Estimates for ideal, clean interfaces

{"formula": "Fm-3m Ni(100) on Pm-3m NiAl(110)", "xc": "ML-predicted r2SCAN+rVV10", "work of separation [J/m²]": 4.68}
{"formula": "Immm LiC(011) on R-3 BaSnF6(10-10)", "xc": "ML-predicted r2SCAN+rVV10", "work of separation [J/m²]": 0.44}
{"formula": "CoPt(101)/CaAg(010)", "xc": "ML-predicted r2SCAN+rVV10", "work of separation [J/m²]": 2.66}
{"formula": "Rh(001) on Bi2O3(−101)", "xc": "ML-predicted r2SCAN+rVV10", "remark": "this method failed a lab check: a work of adhesion's change between two substrates", "work of separation [J/m²]": 1.48}
{"formula": "Mo2GaC(10-10)/RbHoSe2(10-14)", "xc": "ML-predicted r2SCAN+rVV10", "remark": "this method failed a lab check: work of separation", "work of separation [J/m²]": 0.72}
{"formula": "Ta2N(10-10)/Pd5B2(100)", "xc": "ML-predicted r2SCAN+rVV10", "work of separation [J/m²]": 4.06}
{"formula": "MgS(100)/BaSiF6(11-20)", "xc": "ML-predicted r2SCAN+rVV10", "work of separation [J/m²]": 0.31}
{"formula": "P63/mmc C(0001) on R-3m KHoS2(10-14)", "xc": "ML-predicted r2SCAN+rVV10", "remark": "this method failed a lab check: work of separation", "work of separation [J/m²]": 0.24}